README: all listed values are machine-learned estimates of what the stated method would give and should not be cited as calculations or measurements. Some random noise has been added.

As for substitutional Ag on the La site as a nearest neighbour of one F atom in an interstitial position in rhombohedral LaAlO3, the defect binding energy (pair and separate parts all uncharged, positive means bound) with ML-predicted HSE06 comes out at 0.5 eV.
Going by ML-predicted HSE06, the complex binding energy (sum of the two neutral formation energies minus that of the neutral pair) for F substituting for P and Se occupying one P site side by side in zinc-blende InP should be about 0.9 eV.
The neutral-pair binding energy (positive when the pair is more stable than its separate neutral parts) for Fe at an interstitial site directly beside the Re_In substitutional defect in crystalline InGaZnO4, with Ga and Zn ordered in rows, according to ML-predicted HSE06, is 1.1 eV.
The defect-defect binding energy obtained with ML-predicted HSE06 for the La_Zr substitutional defect in the first coordination shell of Nb at an interstitial site in ZrO2 (remark: all defects neutral) is 4.7 eV.
When the nearest-neighbour pair of Hf substituting for Ga and an interstitial Pd atom in zinc-blende GaAs is treated with ML-predicted HSE06, the neutral complex binding energy is 0.5 eV.
Within the ML-predicted HSE06 approximation, the pair stabilization energy (energy saved by combining two neutral defects into a neutral complex) for a vacancy on the Al sublattice immediately neighbouring substitutional Cr on the Al site in AlN takes the value 2.00 eV.
The entry for a single Mo interstitial and the Ag_i defect on neighbouring sites in bulk hexagonal BN records the ML-predicted HSE06 complex binding energy (sum of the two neutral formation energies minus that of the neutral pair) as 1.4 eV.
If you need the binding energy for a pair of adjacent defects in hafnon, HfSiO4 comprising the V_O defect and an empty Hf lattice site (remark: all defects neutral), ML-predicted HSE06 gives 7.0 eV.
The binding energy for the first-neighbour pair formed by Bi substituting for Ga and substitutional Br on the As site in In0.5Ga0.5As, with In and Ga in alternate (001) planes (the real alloy is mostly random) (remark: all defects neutral), according to ML-predicted HSE06, is about 1.0 eV.
In this work, the binding energy (drop in energy from two distant neutral defects to one neutral pair) for the Zr-on-Ga substitution as a nearest neighbour of a single F atom replacing P in GaP (F-43m) at the ML-predicted HSE06 level is 1.51 eV.
In the case of the 1NN complex of the W monovacancy with C at a site normally held by W in monolayer WSe2, the binding energy (drop in energy from two distant neutral defects to one neutral pair) from ML-predicted HSE06 is 1.40 eV.
Q: What is the ML-predicted HSE06 binding energy for substitutional S on the O site immediately neighbouring the Si_O substitutional defect in InGaZnO4 (remark: all defects neutral)? A: 0.4 eV.
For a system consisting of Sb at a site normally held by Se paired with interstitial Au at nearest-neighbour distance in bulk 2H-WSe2, the ML-predicted HSE06 pairing energy (isolated neutral defects minus neutral pair, positive if bound) is 0.53 eV.
Modelling an empty Si lattice site in the first coordination shell of a single Bi atom replacing Zr in zircon, ZrSiO4 with ML-predicted HSE06, one finds that the pair binding energy (neutral charge states, negative if unbound) is 4.0 eV.
